Learned estimates of DFT results for possibly hypothetical materials

Crystal, Theory, Remark, Result
"interface of β-Al0.5In0.25Ga1.25O3 with β-AlGaO3, strained to β-Al1.5Ga0.5O3 (−201)", an ML model of a dielectric-dependent hybrid + SOC, this method failed a lab check, valence band step from β-AlGaO3 to β-Al0.5In0.25Ga1.25O3 0.43 eV
Ba0.5Sr0.5TiO3/SrHfO3 on BaSn0.75Ti0.25O3(001), an ML model of a dielectric-dependent hybrid + SOC, this method failed a lab check, valence band step from SrHfO3 to Ba0.5Sr0.5TiO3 0.87 eV